Machine-learning estimates, not calculations

theta-Al2O3 (C2/m), Ba on Al's site next to N on O's site
functional: ML-estimated HSE06
remark: shallow levels aren't counted
transition level above valence band (0/-1): 2.82 eV

C (Fd-3m), Si on C's site next to interstitial Co
functional: ML-predicted HSE06
binding energy (positive if they attract) (Si_C(0) + Co_i(+1) → Si_C–Co_i(+1)): -0.04 eV

romarchite (SnO), pair made of an Y-on-Sn substitution and an In-on-Sn substitution
functional: ML-predicted HSE06
binding energy (positive if they attract) (In_Sn(-1) + Y_Sn(+1) → In_Sn–Y_Sn(0)): 0.24 eV

CuAu-I ordered InGaAs2 (P-4m2, #115), pair made of a Fe interstitial defect and a La-on-In substitution, ordered mixed crystal
functional: ML-HSE06
binding energy (positive if they attract) (Fermi level at the valence band's top): 0.15 eV

β-Ga2O3 (C2/m), interstitial K next to interstitial N
functional: ML-predicted HSE06
binding energy (positive if they attract) (K_i(+1) + N_i(0) → K_i–N_i(+1)): 0.27 eV

HfO2 (Pca21), vacancy of Hf next to interstitial Fe
functional: ML-predicted HSE06
remark: shallow levels aren't counted
transition level above valence band (0/-1): 1.68 eV

orthorhombic Si2N2O, migration of the Ru interstitial, q=+2
functional: estimated r2SCAN
migration barrier: 0.76 eV

zinc-blende GaP, pair made of a Fe interstitial defect and a La-on-Ga substitution
functional: estimated HSE06
remark: shallow levels aren't counted
transition level above valence band (+1/0): 1.15 eV

cubic CdTe, pair made of a Ni interstitial defect and a Nb-on-Cd substitution
functional: estimated HSE06
binding energy (positive if they attract) (Nb_Cd(+1) + Ni_i(0) → Nb_Cd–Ni_i(+1)): 0.13 eV

hexagonal GaN, pair made of a Na-on-Ga substitution and a Mn-on-Ga substitution
functional: ML-predicted HSE06
remark: shallow levels aren't counted
transition level above valence band (0/-1): 1.28 eV

zinc-blende BAs, migration of the Cu interstitial, q=-1
functional: surrogate HSE06
migration barrier: 1.13 eV

α-quartz SiO2 (P3221, #154), pair made of a Si antisite on the O site and a Na-on-Si substitution
functional: ML-predicted HSE06
remark: shallow levels aren't counted
transition level above valence band (-3/-4): 7.24 eV

A-La2O3, pair made of a Sc-on-La substitution and a Mg-on-La substitution
functional: surrogate HSE06
binding energy (positive if they attract) (between neutral defects): 0.24 eV

HfZrO4 (Pc, #7), pair made of a Na-on-Zr substitution and a N-on-O substitution, ordered mixed crystal
functional: ML-estimated HSE06
remark: shallow levels aren't counted
transition level above valence band (-1/-2): 2.52 eV

SiC (F-43m), Mn migration by the vacancy mechanism, 3C, on C's site, paired with a vacancy of C, charge 0
functional: ML-predicted r2SCAN
migration barrier: 4.88 eV

zinc-blende GaAs, pair made of a Zn-on-Ga substitution and a Ta-on-Ga substitution
functional: ML-estimated HSE06
binding energy (positive if they attract) (Ta_Ga(+1) + Zn_Ga(-1) → Ta_Ga–Zn_Ga(0)): 0.33 eV